Surrogate-model predictions for real and hypothetical materials:

film of Cmcm ZrSi2(010) on Immm Na2PtO2(001) by ML-r2SCAN+rVV10 with HSE06 band edges (remark: this method failed a lab check) => ΦBn 1.00 eV